Surrogate-model predictions

When Be on Hf's site next to In on Hf's site in monoclinic HfO2 in P21/c is calculated with ML-HSE06 hybrid DFT (remark: shallow levels aren't counted), the (+/2+) double donor level above the valence band is 0.26 eV. We ran ML-estimated HSE06 hybrid DFT on the complex formed by O replacing Si and an interstitial Cl atom in 4H-carborundum and found that its Eb (energy cost of separating the pair) for O_Si (q = 0) + Cl_i (q = +1) → (O_Si–Cl_i) (q = +1) is 2.23 eV. We ran ML-estimated HSE06 hybrid DFT on the complex formed by B replacing Al and Sn replacing Al in sapphire (aluminum(III) oxide) and found that its Eb (energy cost of separating the pair) for neutral pair from neutral constituents is 0.63 eV. When the complex formed by W replacing Ga and an interstitial C atom in β-gallium sesquioxide is calculated with ML-estimated HSE06 hybrid DFT (remark: shallow levels aren't counted), the (0/+) donor level above the valence band is 3.5 eV. We ran estimated HSE06 hybrid DFT on Mg on Zr's site next to Sb on Zr's site in monoclinic ZrO2 in P21/c and found that its Eb (energy cost of separating the pair) for Fermi level at the host's own trapped hole's level is -0.24 eV. We ran surrogate HSE06 hybrid DFT on the complex formed by Fe replacing Hf and an interstitial F atom in ordered Hf0.5Zr0.5O2 in Pc, monoclinic (ordered alloy) (remark: shallow levels aren't counted) and found that its (2-/-) double acceptor level below the conduction band is 3.94 eV. We ran ML-predicted HSE06 hybrid DFT on the complex formed by a substitutional Sc atom and interstitial Si in elemental silicon (Si) (remark: shallow levels aren't counted) and found that its (-/+) transition level above the valence band is 1.12 eV. We ran estimated HSE06 hybrid DFT on Mg on Ga's site next to a vacancy of N in wurtzite GaN in P63mc and found that its Eb (energy cost of separating the pair) for neutral pair from neutral constituents is 3.9 eV.